Machine-learning estimates, not calculations

When the As(O)-Se(O) associate in bixbyite In₂O₃ (Ia3̄) is calculated with estimated HSE06 (remark: shallow levels aren't counted), the E(−/+) - E_VBM is 2.22 eV. When the P(In)-Y(In) associate in zinc-blende InP is calculated with ML-HSE06 (remark: shallow levels aren't counted), the E(+/2+) - E_VBM is 0.94 eV.